Crystal & Method & Remark & Electron injection barrier [eV] \\
\hline
C2/m CoGe(001) on P63/mmc Na3As(10-11) & ML-r2SCAN+rVV10 with HSE06 band edges & this method failed a lab check & -0.14 \\